Machine-learning estimates, not calculations

| Compound | Space group | System | Functional | Remark | Result |
|---|---|---|---|---|---|
| TiO2 | I41/amd | interstitially diffusing Cr [+1], anatase | surrogate r2SCAN | - | energy barrier for diffusion (excluding formation) 0.95 eV |
| silicon | - | Li at an interstitial site as a nearest neighbour of an interstitial N atom | ML-HSE06 | shallow levels aren't counted | +1/0 thermodynamic level below the CBM 0.97 eV |
| polar orthorhombic HfO2 | - | Ni_Hf-Zr_Hf pair | surrogate HSE06 | shallow levels aren't counted | transition level for -1/-2 relative to the VBM 1.66 eV |
| c-BN | - | nearest-neighbor pair of a F_i interstitial and a La atom occupying a B site | ML-estimated HSE06 | shallow levels aren't counted | thermodynamic charge transition level (+1/0) from the valence band 1.41 eV |
| wurtzite AlN | P63mc | nearest-neighbour configuration of substitutional Ti on the Al site and the Nb-on-Al substitution | estimated HSE06 | - | binding energy (positive if they attract) (Nb_Al(+1) + Ti_Al(0) → Nb_Al–Ti_Al(+1)) 0.54 eV |
| hafnon (HfSiO4) | - | Na_Si substitution beside Mg at a Si site | estimated HSE06 | - | fixed-charge binding energy (q = -3) 0.13 eV |
| 4H-SiC | - | complex of a Ba atom occupying a C site and a vacant Si site | ML-HSE06 | - | binding energy evaluated at the valence band's top 5.51 eV |
| β-Ga2O3 | - | Re on Ga's site next to Sn on Ga's site | ML-predicted HSE06 | - | defect-pair binding energy for Re_Ga(+2) + Sn_Ga(+1) → Re_Ga–Sn_Ga(+3) -0.67 eV |